# Values estimated by a neural network for real and hypothetical materials (not simulated directly)

Rh(001) on Sb2O3(100) (valentinite structure) | ML-r²SCAN+rVV10 with HSE06 band edges | n-type Schottky barrier height 1.60 eV
Au(001) on YTaO4(010) (M′-fergusonite structure) | ML-r²SCAN+rVV10 with HSE06 band edges | n-type Schottky barrier height 1.76 eV
NiAl(110) on SnO2-ended BaSnO3(001) (cubic perovskite structure) | ML-r²SCAN+rVV10 with HSE06 band edges | n-type Schottky barrier height -0.31 eV
Sn(100)/Ca-terminated CaZrO$_{3}$(010) interface | ML-r²SCAN+rVV10 with HSE06 band edges | n-type Schottky barrier height 1.70 eV